Estimates, from a fitted model

# ML-estimated characteristic Debye temperature [K]; ML-estimated thermal conductivity [W/mK]; ML-estimated bulk modulus [GPa]; ML-estimated highest phonon frequency [cm-1]
La2Re3Si5 (P4/mnc) 344 3.9 160 458
SrNi<sub>2</sub>Sb<sub>2</sub> (I4/mmm) 230 21 60 209
GdNiSb 299 2.5 90 195
SmCoGe<sub>3</sub> 334 18 100 294
EuIn2Cu2 206 30 60 185
Ce3Ag4Ge4 259 3.3 80 222
K<sub>4</sub>SbP<sub>7</sub> 228 1.1 19 506
CuTe<sub>3.9</sub>S<sub>0.1</sub>Ir<sub>2</sub> 160 3.4 80 242
Sr<sub>2</sub>MgZn<sub>2</sub>As<sub>2</sub>O<sub>2</sub> 310 2.0 68 462
B2SiS 848 75 150 886
P<sub>3</sub>Sr<sub>2</sub>Zn<sub>2</sub> 344 2.6 61 322
EuCo<sub>1.8048</sub>Fe<sub>0.1152</sub>As<sub>2</sub> 255 8 50 270
Ge<sub>2</sub>Pd 257 25 120 221
TbPtSb2 213 11 100 180
YNiAs<sub>2</sub> 315 10 100 243
Pd6VBi2 198 7.6 140 227
CsPb 95.7 0.56 12 115
Zr<sub>2</sub>SiSn 374 23 120 379
NaMg4Pt7As6 214 6.3 120 293
Nb<sub>0.458</sub>Hf<sub>0.458</sub>B<sub>2</sub> 766 100 260 843
TbSnGa 263 16 67 202
Cu<sub>3</sub>O<sub>7</sub> 381 12 60 825
SrCo<sub>13</sub> 393 29 140 309
GeAl<sub>2</sub>Sb<sub>2</sub>(PO<sub>4</sub>)<sub>6</sub> 464 2.6 48 1247